amorphous SiO$_{2}$–La$_{2}$O$_{3}$–TiO$_{2}$ (69.1 mol% SiO$_{2}$, 21.2 mol% La$_{2}$O$_{3}$, 9.7 mol% TiO$_{2}$) by an ML model of a learned potential → ρ 3.90 g/cm³
ordered La$_{4}$Cd$_{0.5}$Hg$_{0.5}$Se$_{3}$ (P2$_{1}$) by ML-r2SCAN → estimated band gap E$_{g}$ 0.00 eV
AgCrGeS3 (Cmcm) by ML-r2SCAN → valence-band hole effective mass 1.11 m_e
lutetium molybdate (Pbcn) by ML-HSE06, on the structure from r²SCAN+U → ε$_{∞}$ 2.83
ZrPtP (P$\bar{6}$2m) by ML-r2SCAN → average linear thermal expansivity at T = 300 K 10.7 ppm/K
Ca2Ni21B6 (Fm-3m), B and Ca on each other's sites, charge: 0 by ML-r2SCAN → site-exchange energy for two neighboring atoms 1.95 eV
β-Al1.25Ga0.75O3/β-Al0.25In0.5Ga1.25O3 on β-Al0.5Ga1.5O3(010) by an ML model of a dielectric-dependent hybrid with spin–orbit coupling (remark: this method failed a lab check) → ΔE$_{v}$ (β-Al$_{1.25}$Ga$_{0.75}$O$_{3}$ relative to β-Al$_{0.25}$In$_{0.5}$Ga$_{1.25}$O$_{3}$) -0.25 eV
C$_{8}$H$_{9}$NS (R$\bar{3}$m) by ML-r2SCAN → average linear thermal expansivity at T = 300 K 25.6 ppm/K
Sr$_{2}$NbPtO$_{6}$ (C2/m) by ML-r2SCAN → valence-band hole effective mass 2.38 m_e
Rb$_{2}$CsInCl$_{6}$ (Fm$\bar{3}$m) by ML-r²SCAN+rVV10 → electron band mass 0.54 m_e
LaMgIn$_{4}$ (Cmcm), V$_{\mathrm{In}}$ (q = 0) center, In-rich by ML-r2SCAN → defect formation energy 0.50 eV
Ca$_{3}$Zn$_{2}$In(001) surface (P4/mmm) by ML-RPBE → DFT-RPBE adsorption energy E$_{ads}$ of N -0.59 eV